Output of a DFT surrogate for known or invented materials (not simulated directly):

[ML-r2SCAN+rVV10] glassy Zn₃₉Sn₁₇Se₁₈Te₂₆ (remark: a learned potential made the glass): formation energy relative to the pure elements = -0.37 eV/atom
[ML-r2SCAN+rVV10] P4₂/mnm dititanium nitride (110)/I4/mcm pentaniobium trisilicide (100) junction, lattice match 3 (remark: this method failed a lab check): interfacial work of separation = 4.39 J/m²
[ML-r²SCAN] FeCu₄C₂ in Cmcm: E_form = 0.25 eV/atom
[ML-r²SCAN] crystalline Mo₃Ti/hafnium oxide gate stack (remark: a learned potential made the glass): work per unit area to separate the interface without relaxation = 2.92 J/m²
[an ML model of a dielectric-dependent hybrid + SOC] Sr₀.₅Ca₀.₅TiO₃/Sr₀.₅Pb₀.₅Hf₀.₅Ge₀.₅O₃ interface on a (001) NdGaO₃ substrate (remark: this method failed a lab check): conduction-band offset (Sr₀.₅Pb₀.₅Hf₀.₅Ge₀.₅O₃ minus Sr₀.₅Ca₀.₅TiO₃) = 1.24 eV
[ML-r²SCAN] glassy Si₀.₈₉Al₀.₁₁O₀.₃₃₈N₁.₀₇₁ (remark: a learned potential made the glass): total dielectric constant (electronic + ionic) = 7.9
[ML-r²SCAN] Al₅AuS₈ in F4̄3m: hole effective mass = 1.23 m0
[ML-r2SCAN+rVV10] I4/mmm xenon difluoride (101)/Pn3̄m SiC₂N₄(100) junction (remark: this method failed a lab check): interfacial work of separation = 1.14 J/m²
[ML-r2SCAN+rVV10] AlBeCuO₃ in R3m: shear modulus = 103 GPa
[ML-r²SCAN] TiY₂Ca₄Ba₃O₁₂ in Pc: ε(0) = 25.1
[ML-r²SCAN] Ba₃Ge₄Se in I4/mcm: bulk elastic modulus = 35.8 GPa
[ML-r2SCAN+rVV10] glassy 66.7Al₂O₃–23.3GeO₂–10TiO₂ (mol%) (remark: a learned potential made the glass): Young's modulus E = 148 GPa
[ML-r²SCAN] (011)-oriented ZrHf₂Ge surface in Cmcm: γ_surf = 1.98 J/m²
[an ML model of a dielectric-dependent hybrid + SOC] yttrium indium oxide/bismuth scandate interface on a (001) LaAl₀.₅Y₀.₅O₃ substrate (remark: this method failed a lab check): conduction-band offset (BiScO₃ minus YInO₃) = -0.63 eV
[an ML model of the study of adsorption in HSE06+D4 (starting from r2SCAN's structures)] (113̄)-oriented Hf₇ThO₁₆ surface in P1̄: ΔE_ads(CO) at the HSE06-D4 level = -0.58 eV
[ML-HSE] PaCuNaSe₃ in Cmcm, sodium vacancy (remark: further charges may be stable): acceptor level (0/-) above E_v = 0.27 eV
[ML-r2SCAN and HSE06] Na2Ba(PO4)2 in P1: ε(0) = 7.4
[ML-r2SCAN with HSE06 band edges] Bi₂Ra₂O₇ in Imma, oxygen vacancy, in the growth limit that most favours this defect (remark: further charges may be stable): formation energy with the Fermi level at midgap = -0.41 eV
[ML-r²SCAN] InP₃O₉ in Cc (remark: without LO-TO splitting): top zone-centre optical mode = 1323 cm^-1
[ML-r²SCAN] (001)-oriented PdS₂O₅ surface in Cmcm: IP = 6.06 eV
[ML-r²SCAN] GaPO4 in C2221, (051) surface, from the bulk band edges: IP = 9.26 eV
[ML-r²SCAN] glassy 75.9SiO₂–21.5ZnO–2.6In₂O₃ (mol%) (remark: a learned potential made the glass): total dielectric constant (electronic + ionic) = 5.42
[ML-r2SCAN+rVV10 with HSE06 band edges] P42/mnm GeO2(100) on Pnnm RuSb2(010): valence-band offset (GeO₂ minus RuSb₂) = -2.99 eV
[an ML model of the study of adsorption in HSE06 (starting from r2SCAN's structures)] (011)-oriented Mo₆Ta₂ScLu₃C₈ surface in Immm: E_ads(O) from HSE06 = -2.19 eV
[ML-r²SCAN] (101̄)-oriented InBiO₃ surface in C2/c: IP = 5.84 eV
[ML-r2SCAN+rVV10 with HSE06 band edges] palladium(111)/calcium oxide (001) interface: φ_Bn = 3.23 eV
[an ML model of a dielectric-dependent hybrid + SOC] β-AlIn₀.₅Ga₀.₅O₃/β-Al₁.₂₅In₀.₂₅Ga₀.₅O₃ interface on a (010) β-In₀.₂₅Ga₁.₇₅O₃ substrate (remark: this method failed a lab check): conduction-band offset (β-Al₁.₂₅In₀.₂₅Ga₀.₅O₃ minus β-AlIn₀.₅Ga₀.₅O₃) = 0.64 eV
[ML-r²SCAN] Al₃Ge₂Pt₆Au in Amm2: shear modulus = 61 GPa
[ML-r²SCAN] TlAgNb2O6 in C2/c: ion-clamped dielectric constant = 4.83
[an ML model of a learned potential] glassy 40.4Al₂O₃–33Y₂O₃–10.1Ta₂O₅–16.5SiO₂ (mol%): specific mass = 4.51 g/cc
[ML-r2SCAN+rVV10] AgInO(PO4) in P21/c: predicted bandgap energy = 0.74 eV
[ML-HSE06 + SOC] AlAsP (12.5% P)/In₀.₄₃₇₅Al₀.₅Ga₀.₀₆₂₅As interface on a (001) GaAs substrate (remark: this method failed a lab check): valence-band offset (AlAs₀.₈₇₅P₀.₁₂₅ minus In₀.₄₃₇₅Al₀.₅Ga₀.₀₆₂₅As) = -0.49 eV